Neural-network predictions.

## β-Al0.25Sc1.75O3/β-Al0.75Ga1.25O3 on β-AlGaO3(001)
an ML model of a dielectric-dependent hybrid + SOC results
remark: this method failed a lab check
conduction band offset E_c(second layer) − E_c(first layer): -0.68 eV

## hcp Tl(0001)/rhombohedral NdAlO3(10-11)
ML-r²SCAN+rVV10 with HSE06 band edges results
remark: this method failed a lab check; 4f levels left out
Φ_Bn: 1.47 eV